| formula | symmetry | theory | remark | result |
|---|---|---|---|---|
| Cs$_{4}$BaV$_{6}$O$_{18}$ | R3c, rhombohedral | ML-r²SCAN | - | effective mass (holes) 19.8 m₀ |
| amorphous (La$_{2}$O$_{3}$)$_{0.366}$(Al$_{2}$O$_{3}$)$_{0.26}$(HfO$_{2}$)$_{0.211}$(TiO$_{2}$)$_{0.163}$ | - | ML-r²SCAN+rVV10 | a learned potential made the glass | ρ 5.67 g cm⁻³ |
| Zn$_{3}$TeSe$_{2}$ | Imm2, orthorhombic | ML-r²SCAN | - | electron effective mass m* 0.129 m₀ |
| C$_{17}$H$_{12}$N$_{2}$O$_{3}$ | Cc, monoclinic | ML-HSE | - | estimated band gap E$_{g}$ 3.06 eV |